{"formula": "monoclinic Ba₃GeS₅", "sg": "No. 12", "case": "for T = 300 K", "xc": "ML-r2SCAN+rVV10", "lattice component of thermal conductivity (κ_l) [W/mK]": 0.74}
{"formula": "monoclinic SrZnSc₂O₅", "sg": "No. 5", "case": "for T = 300 K", "xc": "ML-r²SCAN", "lattice component of thermal conductivity (κ_l) [W/mK]": 3.24}
{"formula": "orthorhombic KRbTa₆O₁₆", "sg": "No. 63", "case": "for T = 300 K", "xc": "ML-r²SCAN", "lattice component of thermal conductivity (κ_l) [W/mK]": 2.12}
{"formula": "orthorhombic AlGaP₂S₈", "sg": "No. 61", "case": "for T = 300 K", "xc": "ML-r²SCAN", "lattice component of thermal conductivity (κ_l) [W/mK]": 1.83}
{"formula": "Ag6TaNbTe8", "sg": "P-4m2", "case": "at 300 K", "xc": "ML-r2SCAN+rVV10", "lattice component of thermal conductivity (κ_l) [W/mK]": 1.91}
{"formula": "cubic Tm₂Zr₂O₇", "sg": "No. 227", "case": "for T = 300 K", "xc": "ML-r²SCAN", "lattice component of thermal conductivity (κ_l) [W/mK]": 1.60}
{"formula": "Ra3CaY3Ag3O10", "sg": "P-1", "case": "at 300 K", "xc": "ML-r²SCAN", "lattice component of thermal conductivity (κ_l) [W/mK]": 1.93}
{"formula": "orthorhombic Sr₄N₂Se", "sg": "No. 63", "case": "for T = 300 K", "xc": "ML-r²SCAN", "lattice component of thermal conductivity (κ_l) [W/mK]": 1.55}
{"formula": "LiAgIn2Te4", "sg": "C2", "case": "at 300 K", "xc": "ML-r2SCAN+rVV10", "lattice component of thermal conductivity (κ_l) [W/mK]": 2.17}
{"formula": "monoclinic La₃OAsSe₂", "sg": "No. 12", "case": "for T = 300 K", "xc": "ML-r²SCAN", "lattice component of thermal conductivity (κ_l) [W/mK]": 2.73}
{"formula": "La2RhHfO6", "sg": "P21/c", "case": "at 300 K", "xc": "ML-r²SCAN", "lattice component of thermal conductivity (κ_l) [W/mK]": 4.2}
{"formula": "Sr3Ga3Ge2SbO14", "sg": "P321", "case": "at 300 K", "xc": "ML-r²SCAN", "lattice component of thermal conductivity (κ_l) [W/mK]": 1.78}
{"formula": "monoclinic ordered SnSe₀.₅S₀.₅", "sg": "No. 11", "case": "for T = 300 K", "xc": "ML-r2SCAN+rVV10", "lattice component of thermal conductivity (κ_l) [W/mK]": 1.89}
{"formula": "tetragonal Mg₂SnGeAs₄", "sg": "No. 121", "case": "for T = 300 K", "xc": "ML-r²SCAN", "lattice component of thermal conductivity (κ_l) [W/mK]": 13.7}
{"formula": "cubic Dy₂MgS₄", "sg": "No. 227", "case": "for T = 300 K", "xc": "ML-r²SCAN", "lattice component of thermal conductivity (κ_l) [W/mK]": 7.3}
{"formula": "Si2CS2", "sg": "I-4m2", "case": "at 300 K", "xc": "ML-r²SCAN", "lattice component of thermal conductivity (κ_l) [W/mK]": 87}
{"formula": "K3MgMo6F29", "sg": "Cmcm", "case": "at 300 K", "xc": "ML-r2SCAN+U", "lattice component of thermal conductivity (κ_l) [W/mK]": 0.83}
{"formula": "rhombohedral YCo(TiO₄)₂", "sg": "No. 148", "case": "for T = 300 K", "xc": "ML-r2SCAN+U", "lattice component of thermal conductivity (κ_l) [W/mK]": 2.74}
{"formula": "cubic BP", "sg": "No. 216", "case": "for T = 300 K", "xc": "ML-r²SCAN", "lattice component of thermal conductivity (κ_l) [W/mK]": 210}
{"formula": "monoclinic Sr₂NO(PO₄)₂", "sg": "No. 15", "case": "for T = 300 K", "xc": "ML-r2SCAN+U", "lattice component of thermal conductivity (κ_l) [W/mK]": 1.18}
{"formula": "orthorhombic CsInSb₃As", "sg": "No. 62", "case": "for T = 300 K", "xc": "ML-r²SCAN", "lattice component of thermal conductivity (κ_l) [W/mK]": 1.21}
{"formula": "AgYTe2", "sg": "P-3m1", "case": "at 300 K", "xc": "ML-r2SCAN+rVV10", "lattice component of thermal conductivity (κ_l) [W/mK]": 0.99}
{"formula": "InH3", "sg": "R-3c", "case": "at 300 K", "xc": "ML-r²SCAN", "lattice component of thermal conductivity (κ_l) [W/mK]": 16.1}
{"formula": "monoclinic LaYS₄", "sg": "No. 4", "case": "for T = 300 K", "xc": "ML-r2SCAN+rVV10", "lattice component of thermal conductivity (κ_l) [W/mK]": 2.83}
{"formula": "rhombohedral ordered SrTe₀.₅S₀.₅", "sg": "No. 166", "case": "for T = 300 K", "xc": "ML-r²SCAN", "lattice component of thermal conductivity (κ_l) [W/mK]": 4.9}
{"formula": "monoclinic CaNb₂O₅", "sg": "No. 14", "case": "for T = 300 K", "xc": "ML-r2SCAN+U", "lattice component of thermal conductivity (κ_l) [W/mK]": 5.1}
{"formula": "orthorhombic Nd₃Gd₅O₁₂", "sg": "No. 24", "case": "for T = 300 K", "xc": "ML-r²SCAN", "lattice component of thermal conductivity (κ_l) [W/mK]": 7.9}
{"formula": "orthorhombic CaMg₂MoN₄", "sg": "No. 31", "case": "for T = 300 K", "xc": "ML-r²SCAN", "lattice component of thermal conductivity (κ_l) [W/mK]": 15.7}
{"formula": "SrZr4Ni4O15", "sg": "Pmmn", "case": "at 300 K", "xc": "ML-r2SCAN+U", "lattice component of thermal conductivity (κ_l) [W/mK]": 2.94}
{"formula": "orthorhombic RbSrFeF₆", "sg": "No. 19", "case": "for T = 300 K", "xc": "ML-r2SCAN+U", "lattice component of thermal conductivity (κ_l) [W/mK]": 0.68}
{"formula": "monoclinic CsNa₃HgAs₂", "sg": "No. 9", "case": "for T = 300 K", "xc": "ML-r2SCAN+rVV10", "lattice component of thermal conductivity (κ_l) [W/mK]": 0.80}
{"formula": "tetragonal ordered Mg₁.₅Cd₁.₅P₂", "sg": "No. 115", "case": "for T = 300 K", "xc": "ML-r²SCAN", "lattice component of thermal conductivity (κ_l) [W/mK]": 2.10}